Estimated by a model fitted to DFT

Crystal	Theory	Work of separation per unit area [J m⁻²]
P63/mmc Zr3Al3C5(0001) on P6/mmm BaAg5(0001)	surrogate r²SCAN+rVV10	2.11